Surrogate-model predictions

We ran ML-r²SCAN+rVV10 on Te(10-10)/CuCrO2(1-102) and found that its work of separation is 0.59 J/m².